## BaIrGa3 (Pm-3m), Ir and Ba on each other's sites, charge: 0
ML-r2SCAN results
formation energy of a close antisite pair: 5.3 eV

## BiSb7Se12 (C2/m, monoclinic), Bi–Sb antisite pair, charge: 0
ML-r2SCAN+rVV10 results
formation energy of a close antisite pair: -0.1 eV

## LiNdTiO4 (P4/nmm), Ti and Nd on each other's sites, charge: 0
ML-r2SCAN results
formation energy of a close antisite pair: 3.4 eV

## Ag2MgSiSeS3 (Cm), Ag and Mg on each other's sites, charge: 0
ML-r2SCAN results
formation energy of a close antisite pair: 0.1 eV

## V2Sr3Ge4 (C2/m, monoclinic), V–Ge antisite pair, charge: 0
ML-r2SCAN results
formation energy of a close antisite pair: 2.2 eV

## NiCaSrF6 (P-31c, trigonal), Ca–Ni antisite pair, charge: 0
ML-r2SCAN+U results
formation energy of a close antisite pair: 0.4 eV

## ordered Mg0.5Cd0.5As2 (F222, orthorhombic), Cd–Mg antisite pair, charge: 0
ML-r2SCAN+rVV10 results
formation energy of a close antisite pair: 0.0 eV

## ordered NiGe0.75Si0.25 (P21/m, monoclinic), Ge–Si antisite pair, charge: 0
ML-r2SCAN results
formation energy of a close antisite pair: 0.0 eV

## InSbS (P213, cubic), In–Sb antisite pair, charge: 0
ML-r2SCAN results
formation energy of a close antisite pair: 1.3 eV

## Bi24FeSrBC13 (P4/nmm, tetragonal), B–Fe antisite pair, charge: 0
ML-r2SCAN results
formation energy of a close antisite pair: 1.9 eV

## BeCr2TiSe6 (P-3m1), Cr and Ti on each other's sites, charge: 0
ML-r2SCAN+rVV10 results
formation energy of a close antisite pair: 0.0 eV

## ordered Sc0.5In0.5N (Pmc21, orthorhombic), In–Sc antisite pair, charge: 0
ML-r2SCAN results
formation energy of a close antisite pair: -0.2 eV

## Au3ScAl8 (R3m), Sc and Au on each other's sites, charge: 0
ML-r2SCAN results
formation energy of a close antisite pair: 2.1 eV

## TaTiN2 (R-3m, rhombohedral), Ta–Ti antisite pair, charge: 0
ML-r2SCAN results
formation energy of a close antisite pair: -0.1 eV

## InB3P4 (P-43m, cubic), B–In antisite pair, charge: 0
ML-r2SCAN results
formation energy of a close antisite pair: 0.0 eV

## Mg3Tl10Cl16 (I4/m, tetragonal), Mg–Tl antisite pair, charge: 0
ML-r2SCAN+rVV10 results
formation energy of a close antisite pair: 1.3 eV

## tin dioxide (SnO2) (P42/mnm, tetragonal), O–Sn antisite pair, charge: 0
ML-r2SCAN results
formation energy of a close antisite pair: 12.3 eV

## Bi2CoSc5 (Pbam, orthorhombic), Sc–Co antisite pair, charge: 0
ML-r2SCAN results
formation energy of a close antisite pair: 2.6 eV

## Cs2TlCu2F7 (I4/mmm), Tl and Cu on each other's sites, charge: 0
ML-r2SCAN results
formation energy of a close antisite pair: 1.4 eV

## AlCu (Pnma, orthorhombic), Cu–Al antisite pair, charge: 0
ML-r2SCAN results
formation energy of a close antisite pair: 1.1 eV

## MoVAlO6 (P42nm, tetragonal), Mo–Al antisite pair, charge: 0
ML-r2SCAN+U results
formation energy of a close antisite pair: 0.5 eV

## RuMg3N (Pm-3m, cubic), Mg–Ru antisite pair, charge: 0
ML-r2SCAN results
formation energy of a close antisite pair: 1.9 eV

## Bi4ZnAs4O (R3m, rhombohedral), Bi–Zn antisite pair, charge: 0
ML-r2SCAN results
formation energy of a close antisite pair: 0.6 eV

## Rh7Ca2 (R-3m, rhombohedral), Ca–Rh antisite pair, charge: 0
ML-r2SCAN results
formation energy of a close antisite pair: 2.0 eV

## EuScTa6N12 (P-1), Ta and Sc on each other's sites, charge: 0
ML-r2SCAN results
formation energy of a close antisite pair: 0.0 eV

## PtAu3 (Cmce, orthorhombic), Au–Pt antisite pair, charge: 0
ML-r2SCAN results
formation energy of a close antisite pair: 0.1 eV

## ordered Rb0.5Li0.5O (Pnma, orthorhombic), Rb–Li antisite pair, charge: 0
ML-r2SCAN results
formation energy of a close antisite pair: 2.4 eV

## Ga4Au4Cs (I4/m, tetragonal), Ga–Au antisite pair, charge: 0
ML-r2SCAN results
formation energy of a close antisite pair: 0.8 eV

## Ga4SiGeSe2 (P1), Se and Si on each other's sites, charge: 0
ML-r2SCAN results
formation energy of a close antisite pair: 0.4 eV

## TaY3C4 (Cmmm, orthorhombic), Ta–Y antisite pair, charge: 0
ML-r2SCAN results
formation energy of a close antisite pair: 1.7 eV

## ordered Mg1.75Zn0.25Sc2Te5 (P63/m, hexagonal), Sc–Te antisite pair, charge: 0
ML-r2SCAN+rVV10 results
formation energy of a close antisite pair: 5.2 eV

## SnGe7Te8 (R3m), Ge and Sn on each other's sites, charge: 0
ML-r2SCAN+rVV10 results
formation energy of a close antisite pair: -0.1 eV